All values below are estimates from a machine-learned model of what the named method would give, not calculations or measurements. Some random noise has been added.

For reference, the ML-r2SCAN meta-GGA segregation energy per dopant atom for interstitial S at the interface between Re and Ge(100) (remark: an idealized interface) is -2.17 eV.
For the attachment energy (one extra neutral interstitial joining a neutral cluster, positive if bound) for the Pt_i defect added to the vacancy-dopant cluster Be4V in diamond cubic Si (Fd-3m), the ML-HSE06 hybrid DFT value is about 2.9 eV.
The ML-HSE06 hybrid DFT result for the pairing energy for neutral pair from neutral constituents (positive = bound) of the antimony–bismuth complex (SbZn–BiS) in zinc-blende ZnS (#216) is 3.82 eV.
What does ML-r2SCAN meta-GGA give for the minimum segregation energy (interface minus semiconductor interior, at the most favourable site) of Rh on SiGe(100) with interstitial H at the interface (remark: an idealized interface)? about -1.62 eV.
The value we adopt for the ML-r2SCAN meta-GGA segregation energy (best interface site versus semiconductor bulk, negative values favour pile-up) of P occupying one Si site placed at the ScIn3 (relaxed from COD 1539387)-on-Si(100) interface (remark: an idealized interface) is about -0.7 eV.
Applied to a layer of Co(0001) on a substrate of Li3PO4(110) with B at 0.12 monolayer coverage sandwiched between them (remark: this method failed a lab check: a work of adhesion's change between two substrates), ML-r²SCAN+rVV10 gives the relaxed film-substrate work of separation as 1.0 J m-2.
For an interstitial Na atom at the boundary between Si(111) and a film of Yb (remark: an idealized interface), we find the ML-r2SCAN meta-GGA minimum segregation energy (interface minus semiconductor interior, at the most favourable site) to be -1.6 eV.
Checked the ML-r2SCAN meta-GGA segregation energy for the Au interstitial at the junction of Y5Ge3 and Si(111) (remark: an idealized interface) and got -2.8 eV.
Based on ML-r2SCAN meta-GGA, the relaxed film-substrate work of separation for Al(111)/HfC(110) with P at an areal density of 5.5 nm^-2 between film and substrate (remark: not checked against measurements) is estimated at about 1.6 J m-2.
Density functional theory with ML-HSE06 hybrid DFT puts the Eb (energy released on pairing) for neutral defects for a complex of a silicon atom occupying an indium lattice site and a cobalt interstitial defect (Si_{In}–Co_{i}) in CuAu-I ordered In0.5Ga0.5As (alloy with ordered site occupancy) at about 0.2 eV.
In the case of interstitial Au sitting between the TiCr2 film and the Si(111) surface (remark: an idealized interface), the minimum segregation energy (interface minus semiconductor interior, at the most favourable site) from ML-r2SCAN meta-GGA is about -2.5 eV.
Note on the lanthanum-boron pair (La_Ge–B_i) in diamond-cubic germanium (No. 227): binding energy Eb (neutral defects, energy cost of separating the pair) with ML-HSE06 hybrid DFT is 2.6 eV.
With ML-HSE06 hybrid DFT, the overall binding energy for the Mg2BeV cluster in diamond cubic Si (Fd-3m) (remark: all defects neutral) is about 5.21 eV.
Our ML-HSE06 hybrid DFT estimate of the E_bind (positive means attraction) for neutral defects for the zirconium–phosphorus complex (Zr_Si–P_Si) in Si is 1.2 eV.
Modelling the interface between Pd(001) and rutile-structured TiO2(110) containing 13.7 atoms of B per square nanometre (remark: not checked against measurements) with ML-r2SCAN meta-GGA, one finds that the relaxed adhesion energy (work per area to split the interface, minimized over which surface keeps the impurity) is about 1.2 J m-2.
The value we adopt for the ML-r²SCAN+rVV10 film-substrate work of separation (including relaxation, with the impurity remaining on the surface where it is more stable) of V(110) in contact with HfC(110) across an interface containing 7.7 atoms of Mn per square nanometre (remark: this method has passed no lab check, and failed one on pairs that react) is 5.2 J m-2.
For the bulk-to-interface segregation energy for interstitial Pd at the junction of Zr5Ge3 (Mn5Si3 type) and Si(111) (remark: an idealized interface), the ML-r2SCAN meta-GGA value is -1.9 eV.
The binding energy E_b (isolated defects minus complex) for neutral defects obtained with ML-HSE06 hybrid DFT for chlorine at an interstitial site paired with vanadium at an interstitial site in GaAs is 1.0 eV.
